- GeNbO in P2_1, #4: ML-r2SCAN bulk elastic modulus 148 GPa
- Bi2Al2BeO7 in I4/mmm, #139: ML-r2SCAN bulk elastic modulus 164 GPa
- Sn6Sc3K3Ge10Te10S15 in I-4, #82: ML-r2SCAN bulk elastic modulus 23.5 GPa
- Cs3La2BiSe6 in C2/m: ML-r2SCAN+rVV10 bulk elastic modulus 34.4 GPa